Surrogate-model predictions

1. HfZrO4 (space group Pc), nearest-neighbor pair of a vacancy on the Hf site and a Hf_O substitution, an ordered alloy: ML-HSE06 (remark: shallow levels aren't counted) E_C − ε(+4/+2) 3.35 eV
2. polar orthorhombic HfO2, substitutional Lu on the Hf site and C on the Hf sublattice side by side: surrogate HSE06 (remark: shallow levels aren't counted) -5/-6 thermodynamic level below the CBM 0.17 eV
3. corundum (Al2O3), Co_i interstitial next to an extra, interstitial copper atom: estimated HSE06 (remark: shallow levels aren't counted) distance of the +4/+3 level below the conduction band 5.98 eV
4. rock-salt MgO, K_i-N_i pair: ML-HSE06 (remark: shallow levels aren't counted) transition level below conduction band (+3/+2) 5.87 eV